Output of a DFT surrogate for possibly hypothetical materials.

[ML-r²SCAN+rVV10 with HSE06 band edges] Bi3SbTe6 in R-3m, #166, nitrogen incorporated on the tellurium sublattice, optimal growth conditions for forming the defect (remark: further charges may be stable): defect formation enthalpy with the Fermi energy at midgap = 3.17 eV
[ML-r²SCAN] GdCo2O4I in P4/mmm, #123: mh = 0.93 m₀
[ML-r²SCAN] Li6BeBr8 in Fm-3m, #225, (111) slab: E_surf = 0.16 J/m^2
[ML-r²SCAN] tungsten (W), dilute Pd impurity: solution energy relative to the elemental solute = 1.48 eV
[ML-r²SCAN] Ag2PdZn in Fm-3m, (331) surface: workfunction = 4.38 eV
[ML-r²SCAN] amorphous SiO2/HfO2 gate stack with 75% Ti–25% La oxide dipole layer (remark: a learned potential made the glass; this method failed a lab check; the HfO2 is largely crystalline): threshold voltage shift ΔVth = -0.219 V
[ML-r²SCAN] interface between Nb3Ba and a-HfO2 (remark: a learned potential made the glass): unrelaxed work of adhesion = 2.20 J/m^2
[ML-r²SCAN] CaB2TeO6 in P1, #1: ion-clamped dielectric constant (r²SCAN) = 3.47
[ML-r²SCAN+rVV10] Ca4LaSe5 in I4/mmm, #139: plasma energy = 2.41 eV
[ML-r²SCAN with hybrid band edges] a-Hf0.6B0.4O1.8 gate dielectric on single-layer MoSe2 (remark: a learned potential made the glass; this method failed a lab check): conduction band discontinuity (barrier for electrons) = 2.01 eV
[ML-r²SCAN] Mo3Ta on amorphous SiO2 (remark: a learned potential made the glass; this method failed a lab check): effective gate work function φm,eff = 3.99 eV
[ML-r²SCAN] Ba6Sr2Ga4Cu10Pt in P4/mmm, #123: plasma energy = 2.80 eV
[ML-r²SCAN+rVV10] hexagonal WN(0001) on top of monoclinic Ga2O3(100) (remark: this method failed a lab check): ideal work of separation (W_sep) = 2.27 J/m^2
[ML-r²SCAN] ScInTeSe in R3m, #160, (0001) slab: E_surf = 0.10 J/m^2
[ML-HSEsol] BaMg7Hg8Te8Se8 in P1, #1: predicted band gap = 1.29 eV
[ML-r²SCAN with HSE06 band edges] magnesium molybdate (MgMoO4) in P2/c, #13, chlorine incorporated on the oxygen sublattice (remark: further charges may be stable): (+/0) charge transition level above the VBM = 3.06 eV